A fitted model's guesses for real and hypothetical materials (not first-principles results)

Compound; Symmetry; Case; Method; Remark; Result
non-crystalline GeSbSe (atomic ratio Ge:Sb:Se = 12:5:83); -; -; ML-r2SCAN with HSE06's shift; "a learned potential made the glass; this method failed a lab check"; estimated optical band gap E_g from the Tauc plot 1.6 eV
CaZn7(O2)8; R-3; (11-26) face; ML-DFT (r2SCAN); -; ionization energy 5.2 eV
Cs2Rb2Bi2O5; Pmm2; (001) surface; ML-r2SCAN+rVV10; -; surface energy γ 0.3 J/m^2
Sr7O13; P-1; -; ML-r2SCAN+U; -; formation energy per atom -2.2 eV atom⁻¹
B2CdPdO6; R3; -; ML-DFT (r2SCAN); without LO-TO splitting; highest optical phonon frequency at Γ 1243 1/cm
non-crystalline Si13.5Ga13.1Hf8.9O64.5; -; -; ML-r2SCAN+rVV10; a learned potential made the glass; mass per unit volume 4.9 g/cm3
Ba6Mo3O12(PO6); R3; -; ML-hybrid DFT (HSE06); -; formation energy per atom -2.6 eV atom⁻¹
Ca2B2O5; P21/c; temp. 300 K; ML-DFT (r2SCAN); -; isotopically pure κ_ph 4 W m-1 K-1
HfC; P63/mmc; -; ML-DFT (r2SCAN); -; formation energy per atom -0.9 eV atom⁻¹
CaMg2Sb2(0001) (P-3m1)/GaAs(100) (F-43m); -; -; ML-r2SCAN+rVV10; this method failed a lab check; separation work 1.0 J/m^2
Ni3Ga4Ge2; R3m; -; ML-DFT (PBEsol); -; shear modulus 46 GPa
amorphous Al56Se21Te23; -; -; ML-r2SCAN+rVV10; a learned potential made the glass; tensile modulus 48 GPa
K3Li2GaAs2Se; Cmme; -; ML-hybrid DFT (HSE06); -; estimated E_g 2.0 eV
SrSn(PO4)2; C2/c; Li_Sr; ML-r2SCAN with HSE06 band edges; further charges may be stable; transition level ε(0/−) measured from the VBM 1.7 eV
Ba6H8Se5O5; C2/c; (100) face; ML-DFT (r2SCAN); -; ionization energy 4.3 eV
Y2Cu2P3; C2/m; -; ML-DFT (r2SCAN); -; bulk elastic modulus 100 GPa
Ru(0001) on Si-ended CoSi(111) (FeSi structure); -; -; ML-r2SCAN+rVV10; this method failed a lab check; ideal work of separation (W_sep) 4.3 J/m^2
ScAsSe3; P-31m; -; ML-r2SCAN+rVV10; -; hole effective mass m_h* 0.7 m_e
Na2In2SiS6; Cc; -; ML-r2SCAN+rVV10; -; effective mass of electrons 0.4 m_e
Zn0.8125Cd0.1875S0.1875Se0.8125/Si on In0.125Ga0.875As(110); -; -; ML-HSE06 + spin-orbit coupling; this method failed a lab check; VBO (Zn0.8125Cd0.1875S0.1875Se0.8125 − Si) -1.0 eV
FeGe on AlAs(001); -; -; ML-DFT (r2SCAN); -; interfacial energy 1.7 J/m^2
GaSb/Hg0.3125Zn0.6875Se0.6875Te0.3125, pseudomorphic on InP(001); -; -; ML-HSE06 + spin-orbit coupling; this method failed a lab check; VBO (GaSb − Hg0.3125Zn0.6875Se0.6875Te0.3125) 1.0 eV
YMnSiN; P4/nmm; (112) face; ML-DFT (r2SCAN); -; surface energy γ 1.4 J/m^2
non-crystalline Zr17.3Ba14.2La7.9O60.6; -; -; ML-r2SCAN+rVV10; a learned potential made the glass; energy of formation from the elements -3.5 eV atom⁻¹
FeAuTe2; P3m1; -; ML-r2SCANh; -; electronic dielectric constant 14
Pd–amorphous HfO2 interface, interfacial oxygen 2 nm⁻²; -; -; ML-DFT (r2SCAN); a learned potential made the glass; unrelaxed W_sep 1.8 J/m^2
Bi3Ba on amorphous HfSiO4; -; -; ML-DFT (r2SCAN); "a learned potential made the glass; this method failed a lab check"; Φ_m,eff 3.7 eV
Ga9In9Ge24Se58 glass; -; -; ML-r2SCAN+rVV10; a learned potential made the glass; tensile modulus 28 GPa
amorphous Ge19Ga25S42Se14; -; -; ML-r2SCAN+D3; a learned potential made the glass; form. energy -0.5 eV atom⁻¹
ζ-Fe2N-structured V2C(110) with a Tl(0001) overlayer; -; -; ML-r2SCAN+rVV10; this method failed a lab check; ideal work of separation (W_sep) 2.1 J/m^2
Hf6C4Ge; Cmcm; Ge_Hf + Hf_Ge antisite pair, charge: 0; ML-DFT (r2SCAN); -; energy cost of swapping two nearby atoms 6.2 eV
ScCa2C3; P-3m1; -; ML-DFT (r2SCAN); -; estimated E_g 0.0 eV